| formula | symmetry | system | functional | remark | result |
|---|---|---|---|---|---|
| Ho2TiO5 | P1 | - | ML-DFT-HSE06 | - | ε_inf 3.85 |
| Rb2Ag2USe4 | C2/c | - | ML-r2SCAN+rVV10 | - | electron band mass 7.0 m_e |
| ZrSiTe–ZrS2 monolayer interface | - | - | ML-r2SCAN+rVV10 with HSE06 band edges | this method failed a lab check | Schottky barrier Φn 0.29 eV |
| Ti2CCl2–Sb2Te3 monolayer interface | - | - | ML-r2SCAN+rVV10 | - | ideal work of separation (unrelaxed) 0.22 J m⁻² |
| Sc (0001)–SnSe monolayer interface | - | - | ML-r2SCAN+rVV10 | - | ideal work of separation (unrelaxed) 4.24 J m⁻² |
| TiSm2Pb3 | Immm | - | ML-DFT-r2SCAN | - | average linear thermal expansivity at T = 300 K 13.1 ppm/K |
| CaZnP | C2/m | Ca–Zn antisite pair, charge: 0 | ML-DFT-r2SCAN | - | E_f (close antisite pair) 2.65 eV |
| Ti6VAl3 | P21/m | - | ML-DFT-PBEsol | - | bulk modulus K 125 GPa |
| MnSi2O6 | C2/c | - | ML-DFT-r2SCAN | - | ε∞ (r2SCAN) 3.93 |
| Cu3PSe3S | Cm | vanadium-for-Cu substitution, optimal growth conditions for forming the defect | ML-r2SCAN with HSE06 band edges | further charges may be stable | midgap formation energy 2.40 eV |
| film of Cu2ZnGeS4 (001) (I-42m) on InSe (0001) (P6_3/mmc) | - | - | ML-r2SCAN+rVV10 with HSE06 band edges | - | valence band offset (Cu2ZnGeS4 relative to InSe) 0.76 eV |
| Pb (110)–PdSe2 monolayer interface | - | - | ML-r2SCAN+rVV10 | - | ideal work of separation (unrelaxed) 0.53 J m⁻² |
| Fe (110)–antimonene monolayer interface | - | - | ML-r2SCAN+rVV10 with HSE06 band edges | this method failed a lab check | Schottky barrier Φn 0.81 eV |
| a-SiO2/(Nd,Sc)Ox/a-HfO2 (Nd:Sc = 50:50 in the interlayer) | - | - | ML-DFT-r2SCAN | a learned potential made the glass; this method failed a lab check; the HfO2 is largely crystalline | shift in threshold voltage -0.381 V |
| film of CaF2 (110) (Fm-3m) on PbTe (100) (Fm-3m) | - | - | ML-r2SCAN+rVV10 with HSE06 band edges | - | valence band offset (CaF2 relative to PbTe) -4.99 eV |
| Sr2MgWN4 | Pmmn | - | ML-DFT-HSE06 | - | estimated energy gap 2.92 eV |